Within ML-DFT-r2SCAN, AgPd₉Ni₂ (P4/mmm) is found to have a largest principal plasma frequency of 5.43 eV.
In₆Y₂Ba (Immm) was studied in ML-DFT-r2SCAN, where its largest principal plasma frequency equals 3.22 eV.
Within ML-DFT-r2SCAN, TiTa2Sn2 (P4/mbm) is found to have a largest principal plasma frequency of 2.54 eV.
Within ML-DFT-r2SCAN, Ca₁₅SrBa₄ (P4/mmm) is found to have a largest principal plasma frequency of 2.22 eV.
Ga₆Nd (P4/nbm) was studied in ML-DFT-r2SCAN, where its largest principal plasma frequency equals 4.68 eV.
Within ML-DFT-r2SCAN, Rh2In3Zn3 (Pmmm) is found to have a largest principal plasma frequency of 5.83 eV.
Within ML-DFT-r2SCAN, Al₄Au₃AgBa₂ (P4̄m2) is found to have a largest principal plasma frequency of 4.60 eV.
Within ML-DFT-r2SCAN, BaSr3Au2 (C2/m) is found to have a largest principal plasma frequency of 2.42 eV.
Within ML-DFT-r2SCAN, AgAuBa₂ (P2₁/m) is found to have a largest principal plasma frequency of 3.68 eV.
PtNiCo₂Al₂Mn₂ (C2) was studied in ML-DFT-r2SCAN, where its largest principal plasma frequency equals 5.29 eV.
SnNbTe₄ (Pm) was studied in ML-r2SCAN+rVV10, where its largest principal plasma frequency equals 3.01 eV.
Within ML-DFT-r2SCAN, Tl₂Ti₉Ta₃N₆O₆ (R3̄m) is found to have a largest principal plasma frequency of 3.93 eV.